# Surrogate-model predictions for known or invented materials

LaCd3 (space group Cmcm) was studied in ML-r²SCAN, where its bulk modulus equals 54 GPa.

monoclinic Te2S4 (space group C2/m, No. 12) was studied in ML-r²SCAN+rVV10, where its bulk modulus equals 17 GPa.